Within ML-HSE06, Ga3AgFr (I4/mcm) is found to have an estimated energy gap of 0.00 eV.

Within ML-HSE06, BaAc2CaS5 (I4/mcm) is found to have an estimated energy gap of 2.50 eV.

AuCu8(101) surface (I4/mmm) was studied in ML-r²SCAN, where its specific surface energy equals 1.64 J/m2.

Cs2HgSiS4 (Fddd) was studied in ML-r2SCAN+rVV10, where its shear modulus equals 7.0 GPa.